Estimates for ideal, clean interfaces

According to ML-r2SCAN+rVV10, a CuInS2(110)/BiOI(001) junction has a work of separation of 0.2 J/m^2.
At the ML-r2SCAN+rVV10 level, a La(001)/TiC(001) stack (remark: this method has passed no lab check, and failed one on pairs that react) shows a work of separation of 2.2 J/m^2.
According to ML-r2SCAN+rVV10, a TaNi2(001)/Ti(0001) junction has a work of separation of 4.8 J/m^2.
According to ML-r2SCAN+rVV10, a HfSi(210)/rhombohedral Ga2O3(01-12) junction (remark: this method failed a lab check: work of separation) has a work of separation of 2.1 J/m^2.